Estimates for ideal, clean interfaces

Compound & Functional & Remark & Reversible work per unit area to separate the interface into two free surfaces [J m-2] \\
\hline
Tl(0001) bonded to Ca-terminated orthorhombic perovskite-structured CaTiO3(010) & estimated r²SCAN+rVV10 & this method failed a lab check: a work of adhesion's change between two substrates & 0.48 \\
Pd(001) bonded to MgB-terminated aluminium diboride-structured MgB2(10−14) & estimated r²SCAN+rVV10 & this method has passed no lab check, and failed one on pairs that react & 3.75 \\